# Properties predicted by machine learning

Crystal	Symmetry	System	Method	Remark	Result
amorphous W90Si10 oxide	-	-	ML-r²SCAN+rVV10	a learned potential made the glass	density 5.09 g/cm³
a-Sm$_{0.8}$Si$_{0.2}$O$_{1.37}$N$_{0.15}$–4H-SiC interface	-	-	ML-r²SCAN with hybrid band edges	a learned potential made the glass; this method failed a lab check; 4f levels left out	electron barrier 0.54 eV
Y$_{3}$PdN	Cmcm	(100) surface	an ML model of the study of adsorption in HSE06 (starting from r²SCAN's structures)	-	adsorption energy of F by HSE06 -3.31 eV
NaPt2CuO6	P21/c	-	ML-r²SCAN	-	energy of formation -0.82 eV per atom
Sr$_{8}$MnSb$_{4}$O$_{3}$	C222$_{1}$	V$_{O}$	ML-HSE	further charges may be stable	transition level above valence band (+1/0) 0.98 eV
Ba$_{2}$Rh$_{3}$AlGe$_{4}$	P321	-	ML-r²SCAN	-	energy of formation -0.65 eV per atom
Ta38Os14C33	P-3	-	ML-r²SCAN	-	energy of formation -0.53 eV per atom
a-Si$_{0.7}$Nb$_{0.3}$O$_{1.84}$N$_{0.2}$–4H-SiC interface	-	-	ML-r²SCAN with hybrid band edges	a learned potential made the glass; this method failed a lab check	electron barrier 0.87 eV
AlSO4·H2O	C2/c	-	ML-HSE	-	electronic permittivity 2.48
CeCo4B4-type erbium rhodium boride	-	-	ML-r²SCAN	-	plasma frequency 3.72 eV
monolayer BiOCl on Cd(0001)	-	-	ML-r²SCAN+rVV10 with HSE06 band edges	this method failed a lab check	electron barrier -0.36 eV
amorphous La67Ta33 oxide	-	-	ML-r²SCAN	a learned potential made the glass	static dielectric constant 23.0
amorphous SiO$_{2}$–MgO (94 mol% SiO$_{2}$, 6 mol% MgO)	-	-	ML-r²SCAN	a learned potential made the glass	static dielectric constant 4.09
BiCuCl$_{4}$	I4$_{1}$/a	-	ML-r²SCAN	-	electronic permittivity 5.18
Al$_{2}$SiAgTeSe$_{4}$	P3m1	-	ML-r²SCAN+rVV10	-	estimated band gap 0.42 eV
amorphous Al$_{15}$Ge$_{27}$As$_{12}$Te$_{46}$ (at.%)	-	-	an ML model of a learned potential	-	density 4.98 g/cm³